These calculated values have been blurred a little, so none is exact

monoclinic hafnium(IV) oxide, W_Hf–V_Hf pair by approximate HSE (remark: W_Hf–v_Hf can rearrange into a lower defect; v_Hf(-4) may not be converged) → association energy for W_Hf^{+2} + V_Hf^{-4} → (W_Hf-V_Hf)^{-2} (> 0 is attractive) 2.9 eV
cubic diindium trioxide, Ga_In–N_O pair by approximate HSE → ε(+1/+2) − Ev 2.17 eV
gallium mononitride, As_N–S_N pair by approximate HSE → ε(+1/+2) − Ev -0.46 eV
monoclinic ZrO2 in P21/c, Cl on O's site next to Ta on Zr's site by approximate HSE → association energy for Cl_O^{+1} + Ta_Zr^{0} → (Cl_O-Ta_Zr)^{+1} (> 0 is attractive) 0.56 eV
zinc monoxide, migration of the iron interstitial, charge state +2, unpaired electrons: 4 by approximate HSE → migration energy barrier Em parallel to the (0 0 1) plane 0.44 eV
alpha-Al2O3 in R-3c, O vacancy by approximate HSE → ε(+1/+2) − Ev 3.67 eV
rutile tin(IV) oxide in #136, Ta_Sn–V_Sn pair by approximate HSE (remark: Ta_Sn–v_Sn(+1) can rearrange into a lower defect; the host may rearrange around Ta_Sn–v_Sn(+1); Ta_Sn–v_Sn can rearrange into a lower defect; v_Sn(0) can rearrange into a lower defect; the host may rearrange around v_Sn(0); v_Sn can rearrange into a lower defect) → association energy for Ta_Sn^{+1} + V_Sn^{0} → (Ta_Sn-V_Sn)^{+1} (> 0 is attractive) 1.49 eV
diamond cubic Si in Fd-3m, interstitial N by approximate HSE → ε(-1/0) − Ev 0.54 eV